La-doped Al at 700 K; ML-r²SCAN; grain boundary segregation free energy: -1.8 eV
Mn-doped Pd at 750 K; ML-r²SCAN; grain boundary segregation free energy: 0.0 eV
W-doped Al at 650 K; ML-r²SCAN; grain boundary segregation free energy: -0.4 eV
Br in Ta at 400 K; ML-r²SCAN; grain boundary segregation free energy: -1.6 eV
Ni-doped Ru at 900 K; ML-r²SCAN; grain boundary segregation free energy: -0.4 eV
H-doped Ta at 750 K; ML-r²SCAN; grain boundary segregation free energy: -0.6 eV
Tc-doped Cu at 650 K; ML-r²SCAN; grain boundary segregation free energy: -0.3 eV
Cl-doped Mo at 850 K; ML-r²SCAN; grain boundary segregation free energy: -2.2 eV